Surrogate-model predictions

estimated DFT-HSE06 predicts that a manganese–vacancy defect pair (Mn_B–V_N) in zinc-blende BN has a binding energy (positive means attraction) for p-type limit, E_F = E_v of -0.18 eV.
ML-predicted DFT-HSE06 predicts that a beryllium–scandium defect pair (Be_Hf–Sc_Hf) in HfO4Zr (#7) (an ordered alloy) has a binding energy (positive means attraction) for Be_Hf^2- + Sc_Hf^- → (Be_Hf–Sc_Hf)^3- of -0.16 eV.
ML-estimated DFT-HSE06 gives a beryllium–hydrogen defect pair (Be_Mo–H_i) in 2H-MoS2 a binding energy (positive means attraction) for Be_Mo^2- + H_i^+ → (Be_Mo–H_i)^- of 1.75 eV.
surrogate DFT-HSE06 predicts that a tin–chlorine defect pair (Sn_Ga–Cl_i) in wurtzite GaN has a binding energy (positive means attraction) for Sn_Ga^+ + Cl_i^+ → (Sn_Ga–Cl_i)^2+ of -0.61 eV.
ML-predicted DFT-HSE06 gives a chromium–chromium defect pair (Cr_C–Cr_i) in 4H-CSi a binding energy (positive means attraction) for Cr_C^- + Cr_i^0 → (Cr_C–Cr_i)^- of 1.44 eV.
ML-estimated DFT-HSE06 gives a titanium–carbon defect pair (Ti_Si–C_i) in beta-N4Si3 (#176) a binding energy (positive means attraction) for Ti_Si^0 + C_i^- → (Ti_Si–C_i)^- of 1.23 eV.
estimated DFT-HSE06 gives an iodine–zinc defect pair (I_O–Zn_Si) in α-quartz O2Si (#154) a binding energy (positive means attraction) for I_O^+ + Zn_Si^+ → (I_O–Zn_Si)^2+ of 4.39 eV.
ML-predicted DFT-HSE06 predicts that a manganese–silicon defect pair (Mn_Zn–Si_Zn) in wurtzite OZn (#186) has a binding energy (positive means attraction) for neutral pair from neutral constituents of 0.14 eV.